Predictions of a model fitted to DFT for materials that may not exist (not calculations):

ML-r2SCAN+rVV10 run on HfNiS3(2 1 0) slab (space group Pnma), from the bulk band edges finished: E_vac − E_VBM = 5.88 eV